Machine-learned estimates follow: all values approximate what the named method would give, and none is a calculation or measurement. Some random noise has been added.

Here the work of separation for an interface holding 7.0e14 Al atoms per square centimetre between Ag(001) and polar orthorhombic hafnia-type HfO2(210) (remark: this method failed a lab check: a work of adhesion's change between two substrates) is given by estimated r2SCAN+rVV10 as about 1.9 J/m2.
In the case of Ni(111)/Ta-ended ε-TaN-type TaN(0001) with 2.9 atoms of C per square nanometre between film and substrate (remark: not checked against measurements), the interfacial work of separation from estimated r2SCAN is 5.66 J/m2.
Estimated r2SCAN+rVV10 | the Pt(111)/α-cristobalite-type SiO2(101) junction incorporating F at a coverage of 0.33 ML (remark: this method failed a lab check: a work of adhesion's change between two substrates) | relaxed film-substrate work of separation | 0.92 J/m²
Method: estimated r2SCAN+rVV10; property: relaxed separation work; structure: the Cu(111)-on-MgF2(110) (rutile structure) interface carrying P at a dose of 6.7e14 cm^-2 (remark: this method failed a lab check: a work of adhesion's change between two substrates); value: about 0.7 J/m2.
Method: estimated r2SCAN; property: work of adhesion (energy per area to part the interface into relaxed surfaces, leaving the impurity where the energy is lower); structure: Pb(001) on TaSi2(10-11) (C40 structure) with 1/3 ML of S trapped beneath the film (remark: not checked against measurements); value: about 0.7 J/m².
In estimated r2SCAN+rVV10, the interfacial work of separation (both surfaces relaxed, impurity retained by the one that binds it more strongly) associated with Sr-ended cubic perovskite-type SrVO3(001) covered first with 12.6 S atoms per square nanometre and then with Au(111) (remark: this method has passed no lab check, and failed one on pairs that react) is 0.5 J/m².
For the NiAl(110)-on-FeB-type TiB(101) interface carrying 5.8e14 atoms/cm² of H (remark: this method has passed no lab check, and failed one on pairs that react), the estimated r2SCAN+rVV10 relaxed adhesion energy (work per area to split the interface, minimized over which surface keeps the impurity) is 1.80 J/m².
When a film of Mg(0001) on FeB-type TiB(210) with 3.8 atoms of O per square nanometre at the interface (remark: not checked against measurements) is treated with estimated r2SCAN, the work of separation (relaxed, with the impurity staying on whichever surface gives the lower energy) is 1.5 J/m2.
Estimated relaxed work of adhesion for Sc(0001) on TaN-ended ε-Fe2N-type Ta2N(11-21) with B at a coverage of 0.55 ML trapped beneath the film (remark: this method has passed no lab check, and failed one on pairs that react) (estimated r2SCAN+rVV10): 3.83 J/m2.
The predicted work of separation (relaxed separated slabs minus the joined interface, per unit area, with the impurity on its preferred side) for CuAu(101) deposited over 11.7 F atoms per square nanometre on Ru-ended RuSi(111) (caesium chloride structure) (remark: this method has passed no lab check, and failed one on pairs that react), using estimated r2SCAN+rVV10, is 0.95 J/m2.
The estimated r2SCAN+rVV10 value of the work of separation (relaxed, with the impurity staying on whichever surface gives the lower energy) for a film of Sn(100) on wolframite-type ZnWO4(010) with S at 0.50 monolayer coverage at the interface (remark: this method failed a lab check: a work of adhesion's change between two substrates) is about 0.56 J/m2.
Our estimated r2SCAN+rVV10 estimate of the separation energy per unit area (after relaxation, impurity kept on the side that minimizes the energy) for the Na(110)/LaAlO3(11-20) (rhombohedral perovskite structure) boundary decorated with a sheet density of 1.2e15 Cl atoms per cm² (remark: this method failed a lab check: a work of adhesion's change between two substrates) is 0.71 J/m2.
Note that the estimated r2SCAN+rVV10 relaxed work of separation for a film of Sn(100) on α-MoB-type WB(110) with 5.4 atoms/nm² of C at the interface (remark: this method has passed no lab check, and failed one on pairs that react) is about 1.52 J/m².
The estimated r2SCAN+rVV10 number for the work of separation (relaxed, with the impurity staying on whichever surface gives the lower energy) of Sc(0001) in contact with Ta-ended Ta2B(001) (CuAl2 structure) across an interface containing 2.0 atoms of Ti per square nanometre (remark: this method has passed no lab check, and failed one on pairs that react) is 3.71 J/m2.
Next is an interface holding B at a dose of 7.0e14 cm^-2 between Y(0001) and tetragonal zirconia-type ZrO2(001) (remark: this method failed a lab check: a work of adhesion's change between two substrates), where estimated r2SCAN+rVV10 puts the work of separation (relaxed separated slabs minus the joined interface, per unit area, with the impurity on its preferred side) at 1.53 J/m2.
The predicted relaxed interfacial work of separation for Ru(0001) on δ-MoN-type MoN(10-10) with Mg at 3/4 monolayer coverage between them (remark: this method has passed no lab check, and failed one on pairs that react), using estimated r2SCAN+rVV10, is 3.3 J/m2.
System: CoSi(110) (FeSi structure) coated with Cd(0001), with an amount of F equivalent to 2/3 ML at the boundary (remark: not checked against measurements); functional: estimated r2SCAN; work of adhesion (energy per area to part the interface into relaxed surfaces, leaving the impurity where the energy is lower): 0.0 J/m2.
Next is Rh(111) on rutile-type OsO2(101) with Cl at a coverage of 0.53 ML trapped beneath the film (remark: not checked against measurements), where estimated r2SCAN puts the relaxed work of adhesion at about 0.74 J/m2.
